Formula & Space group & Functional & Result \\
\hline
Gd$_{3}$LuGe$_{4}$O$_{14}$ & R$\bar{3}$m & ML-DFT (r2SCAN) & m$_{h}$* 2.27 m_0 \\
CaRaFe$_{4}$O$_{8}$ & Cmc2$_{1}$ & ML-r2SCAN+U & m$_{h}$* 8.8 m_0 \\
C$_{10}$H$_{12}$INO$_{6}$S & P1 & ML-r2SCAN+rVV10 & m$_{h}$* 8.2 m_0 \\
SrCaNi2F8 & Cmmm & ML-r2SCAN+U & m$_{h}$* 16.6 m_0 \\
V$_{6}$SeSBr$_{14}$ & P2/c & ML-r2SCAN+U+rVV10 & m$_{h}$* 7.9 m_0 \\
Ta$_{4}$O$_{9}$Cl$_{8}$ & I4mm & ML-r2SCAN+rVV10 & m$_{h}$* 3.3 m_0 \\
BaV$_{2}$TeO$_{8}$ & P2$_{1}$ & ML-r2SCAN+rVV10, averaged at 300 K & direction-averaged hole mass 5.1 m_0 \\
Ba$_{6}$Ca$_{6}$Ni(CO$_{3}$)$_{13}$ & R3 & ML-DFT (r2SCAN) & m$_{h}$* 15.7 m_0 \\
RbNaSrP$_{2}$O$_{7}$ & Pna2$_{1}$ & ML-DFT (r2SCAN) & m$_{h}$* 12.3 m_0 \\
Li$_{11}$ZrSb$_{5}$ & P2 & ML-DFT (r2SCAN) & m$_{h}$* 0.46 m_0 \\
CdIn6Cl8 & R-3 & ML-r2SCAN+rVV10 & m$_{h}$* 2.71 m_0 \\
Ge$_{2}$Se$_{4}$S$_{3}$O$_{3}$ & P2$_{1}$2$_{1}$2$_{1}$ & ML-r2SCAN+rVV10 & m$_{h}$* 3.5 m_0 \\
TaSbS4 & C2/m & ML-r2SCAN+rVV10 & m$_{h}$* 0.45 m_0 \\
Li$_{2}$Ca$_{2}$Cu$_{3}$O$_{6}$ & Cmmm & ML-DFT (r2SCAN) & m$_{h}$* 0.86 m_0 \\
LiNb$_{2}$PS$_{10}$ & Pc & ML-r2SCAN+rVV10 & m$_{h}$* 3.6 m_0 \\
Cu12H3Br5Cl10F6 & Cmcm & ML-r2SCAN+U & m$_{h}$* 4.7 m_0 \\
ReSe5Br2Cl12 & P3m1 & ML-r2SCAN+rVV10 & m$_{h}$* 9.4 m_0 \\
YIn$_{2}$CrO$_{6}$ & R3 & ML-r2SCAN+U & m$_{h}$* 6.4 m_0 \\
B8H20N22O6 & P63/m & ML-r2SCAN+rVV10 & m$_{h}$* 8.1 m_0 \\
MgSe & F$\bar{4}$3m & ML-r2SCAN+rVV10 & m$_{h}$* 1.30 m_0 \\
CuNbO$_{2}$(CO$_{3}$) & P2$_{1}$ & ML-DFT (r2SCAN) & m$_{h}$* 10.7 m_0 \\
TiSnF$_{6}$ & P2/c & ML-r2SCAN+rVV10 & m$_{h}$* 1.81 m_0 \\
AgMg$_{3}$Fe$_{2}$O$_{4}$(BO$_{3}$)$_{2}$ & Pbam & ML-r2SCAN+U & m$_{h}$* 5.9 m_0 \\
NaRa4B3N6 & Im-3m & ML-DFT (r2SCAN) & m$_{h}$* 1.14 m_0 \\